Approximate values from a learned model for real and hypothetical materials

non-crystalline TiGeSe (atomic ratio Ti:Ge:Se = 8:20:72)
functional: ML-r2SCAN+rVV10
remark: a learned potential made the glass
density: 4.2 g/cm³